Machine-learning estimates, not calculations

| Crystal | Symmetry | System | Functional | Result |
|---|---|---|---|---|
| BAs | F-43m | Sr hopping via vacancies, zinc-blende, on B's site, paired with a vacancy of B, charge +2 | ML-estimated r2SCAN | diffusion barrier 3.5 eV |
| Si3N4 | - | +1 state of interstitial Re, β-phase | ML-estimated r2SCAN | diffusion barrier 0.97 eV |
| SrTiO3 | I4/mcm | Re migration by the interstitial mechanism, tetragonal, charge +3 | estimated r2SCAN | activation energy for migration 2.63 eV |
| GaN | P63mc | Ti atom at an interstitial site in charge state +4, wurtzite | ML-estimated HSE06 | migration barrier 1.89 eV |
| orthorhombic NiSi | - | substitutional Mn on the Si sublattice diffusing with a Si vacancy | ML-estimated r2SCAN | migration barrier 1.78 eV |
| HfZrO4 | Pc | interstitial Ga, q = -1, ordered ferroelectric | estimated r2SCAN | activation energy for migration 1.15 eV |
| SiC | F-43m | Zn migration by the vacancy mechanism, 3C, on C's site, paired with a vacancy of C, charge -2 | estimated HSE06 | diffusion barrier 4.99 eV |
| silicon | - | Be_int in the 0 charge state | surrogate r2SCAN | activation energy for migration 0.54 eV |
| La2O3 | - | Co on interstitial sites carrying total charge +2, hexagonal | estimated r2SCAN | rate-limiting migration barrier 0.97 eV |
| Sc2O3 | Ia-3 | +3 state of interstitial La atoms, bixbyite | ML-predicted r2SCAN | migration barrier 2.27 eV |
| Ga2O3 | C2/m | +2 state of Ar_i, β-phase | surrogate r2SCAN | migration barrier 0.83 eV |
| bulk 2H-WS2 | - | +1 state of interstitial Pd | ML-r2SCAN | migration barrier 0.8 eV |
| bixbyite Y2O3 | - | Sr_Y bound to a nearest-neighbour Y vacancy with charge -4 | ML-estimated HSE06 | migration energy 2.75 eV |
| SiGe, ordered as zinc blende (the real alloy is random) | - | Cr interstitial in charge state +3 | ML-predicted HSE06 | kinetic barrier to long-range diffusion 1.29 eV |
| InP | F-43m | 0 state of the W_In–V_In complex, zinc-blende | ML-estimated r2SCAN | migration barrier 2.18 eV |
| TaC | - | Au(Ta) diffusing via V(Ta), rock-salt | surrogate r2SCAN | energy barrier for diffusion (excluding formation) 4.38 eV |